Estimates, from a fitted model

# ML-estimated band-gap energy [electron volts]
Cu1.82Ni0.18O is 2.41
ZrS1.1Se0.9 is 1.44
Li3CoO4 (P212121, orthorhombic) is 1.46
Al0.46Ga0.54P is 2.37
SrSn0.74Al0.26O3 is 4.29
Sr0.95Mn0.05AgAs3O9 is 3.22
NiGa2Se4 is 1.17
AsGaS9Tb4 is 2.29
CsZr2Ta3O12 is 4.00
InAsSe2.96S0.04 is 1.47
Cs2LiYF6 is 10.36
RuS0.6Se1.4 is 1.02
KZn4Sb3 is 0.39
Li2In2GeO6 is 4.15
K0.97Rb0.03Ag2PS4 is 2.92
Zr0.36RbW1.64O6 is 3.47
SmZn3P3 is 0.59
LaAgHfS4 is 1.89
Rb2RuCl6 is 1.71
Co0.92Ni0.08As2.92 is 0.32
SrBe2As2 is 1.36
EuAl2Te4 is 1.87
Ba0.9Sr0.1HBr is 4.37
Ca0.42Er0.58MnO3 is 1.38